As for La2MnO4, its ML-estimated workfunction is 3.3 eV.
As for Ba0.7Sr0.3F2, its ML-estimated bandgap is 10.3 electron volts.
As for ZrTl2MgS4, its ML-estimated lattice component of the thermal conductivity is 0.56 W m⁻¹ K⁻¹.
As for KCl0.37Br0.63, its ML-estimated C_44 is 6.4 gigapascals.
As for Ne0.98Cd0.02, its ML-estimated bandgap is 17.9 electron volts.
As for Cu5Ge2Te7, its ML-estimated bulk modulus K is 52 gigapascals.
As for Sr4SiN4, its ML-estimated total thermal conductivity is 3.77 W/mK.
As for Ba4SnP4, its ML-estimated bandgap is 1.0 electron volts.